# Values estimated by a neural network for known or invented materials (not simulated directly)

| Compound | Symmetry | Case | Functional | Result |
|---|---|---|---|---|
| FeCl2 | C2/m | at 300 K | ML-r2SCAN+U+rVV10 | κ_lat without phonon-isotope scattering 4.3 W/m-K |
| cubic Zn4Be3Ti3O12S | P-43n | absolute temperature 300 K | ML-DFT-r2SCAN | κ_lat without phonon-isotope scattering 13.7 W/m-K |
| triclinic CdMo3Se4 | P-1 | absolute temperature 300 K | ML-DFT-r2SCAN | κ_lat without phonon-isotope scattering 1.00 W/m-K |
| hexagonal LiTaSe2 | P63/mmc | - | ML-r2SCAN+rVV10 | isotropic average of the lattice thermal conductivity tensor at 300 K without isotopic disorder (phonon Boltzmann equation, r2SCAN meta-GGA) 10.1 W/m-K |
| monoclinic NaAlCr2O8 | C2/m | absolute temperature 300 K | ML-DFT-r2SCAN | κ_lat without phonon-isotope scattering 2.73 W/m-K |
| tetragonal MgSb2O4 | I41/a | absolute temperature 300 K | ML-r2SCAN+U | κ_lat without phonon-isotope scattering 3.5 W/m-K |
| cubic Ga7InAs8 | F-43m | absolute temperature 300 K | ML-DFT-r2SCAN | κ_lat without phonon-isotope scattering 26.2 W/m-K |
| Zn2Si3Sn3 | P-4m2 | temperature: 300 | ML-DFT-r2SCAN | isotropic average of the lattice thermal conductivity tensor at 300 K without isotopic disorder (phonon Boltzmann equation, r2SCAN meta-GGA) 9.0 W/m-K |
| monoclinic Cu2TiS3 | Cc | - | ML-DFT-r2SCAN | isotropic average of the lattice thermal conductivity tensor at 300 K without isotopic disorder (phonon Boltzmann equation, r2SCAN meta-GGA) 2.74 W/m-K |
| cubic La2Pt2O7 | Fd-3m | - | ML-DFT-r2SCAN | isotropic average of the lattice thermal conductivity tensor at 300 K without isotopic disorder (phonon Boltzmann equation, r2SCAN meta-GGA) 12.4 W/m-K |
| MgZnSe2 | I-42d | temperature: 300 | ML-r2SCAN+rVV10 | isotropic average of the lattice thermal conductivity tensor at 300 K without isotopic disorder (phonon Boltzmann equation, r2SCAN meta-GGA) 13.7 W/m-K |
| monoclinic CoLaF6 | Cc | absolute temperature 300 K | ML-DFT-r2SCAN | κ_lat without phonon-isotope scattering 1.35 W/m-K |